Every entry in this file is a machine-learned estimate of what the listed functional would return, not a calculated or measured result. Some random noise has been added.

In this work, the attachment energy (one extra neutral interstitial joining a neutral cluster, positive if bound) for Si (Fd-3m) containing an extra Li atom between lattice sites attached to the dopant-decorated vacancy SV at the surrogate HSE06 level is 1.9 eV.
Evaluating the neutral complex binding energy for Nb substituting for Si in the first coordination shell of the Y_Si substitutional defect in silicon with surrogate HSE06 gives 3.7 eV.
Turning to Ge with the Au interstitial sitting right next to one Zn atom in place of a host Ge atom, the surrogate HSE06 pair binding energy (energy of the isolated neutral defects minus that of the neutral pair) amounts to 1.21 eV.
This section concerns substitutional N on the Si site and an extra Pd atom between lattice sites on neighbouring sites in SiGe (F-43m), whose neutral-pair binding energy in surrogate HSE06 is 0.5 eV.
The surrogate HSE06 data give the stepwise interstitial binding energy for the defect in silicon made by adding Na at an interstitial site to a cluster of four S substituted next to a vacancy (remark: all defects neutral) as 2.2 eV.
In the case of a single Cu interstitial added to a single NV defect in germanium, the interstitial trapping energy (energy before capture minus energy after, neutral charge states throughout) from surrogate HSE06 is about 3.0 eV.
For the binding energy (separated minus paired, all defects neutral) for the first-neighbour pair formed by the B_Ge substitutional defect and an interstitial Al atom in germanium, the surrogate HSE06 value is 1.5 eV.
At the surrogate HSE06 level, the binding energy (cost of moving the two defects far apart, all species neutral) for Ta on a host lattice site adjacent to substitutional Al on the Si site in Si is 0.8 eV.
Applied to an interstitial Mn atom added to the vacancy-dopant cluster As4V in germanium, surrogate HSE06 gives the interstitial detachment energy (cost of moving the added interstitial far from the cluster, all species neutral) as 2.67 eV.
In the case of a vacant site bordered by four Sn in substitutional positions in Ge (Fd-3m) after capturing an interstitial Zn atom, the interstitial binding energy (relative to the existing neutral cluster and a distant neutral interstitial, positive if bound) from surrogate HSE06 is about 2.5 eV.
With surrogate HSE06, the incremental binding energy (separate cluster and interstitial minus the combined complex, all neutral) for a single Ti interstitial bound to a monovacancy with three N substituted in its first shell in germanium is 4.0 eV.
Turning to the 1NN complex of substitutional Au on the Si site with substitutional Ga on the Si site in SiGe, ordered as zinc blende (the real alloy is random), the surrogate HSE06 pair binding strength (energy by which the neutral pair lies below its separate neutral constituents) amounts to 0.1 eV.
Method: surrogate HSE06; property: pairwise binding energy; structure: As substituting for Ge and substitutional C on the Ge site in adjacent positions in the germanium lattice (remark: all defects neutral); value: 0.1 eV.
